Estimated by a model fitted to DFT

1. film of cubic ScPt(111) on hexagonal Ta2AlC(0001): surrogate r2SCAN+rVV10 work of interfacial separation 3.89 J/m²
2. film of rhombohedral PtCoO2(01-12) on tetragonal BaTe2(101): surrogate r2SCAN+rVV10 (remark: this method failed a lab check: work of separation) work of interfacial separation 1.55 J/m²
3. film of monoclinic Nb2Se(100) on cubic LuPd(110): surrogate r2SCAN+rVV10 work of interfacial separation 2.15 J/m²
4. film of cubic Ag(111) on cubic Po(100): surrogate r2SCAN+rVV10 work of interfacial separation 1.14 J/m²